{"compound": "non-crystalline In29As36Se35", "method": "ML-r²SCAN+rVV10", "remark": "a learned potential made the glass", "formation energy [eV/atom]": -0.29}
{"compound": "Sn2Ga3Mg8", "space_group": "Cmmm", "method": "ML-r2SCAN", "formation energy per atom [eV/atom]": -0.16}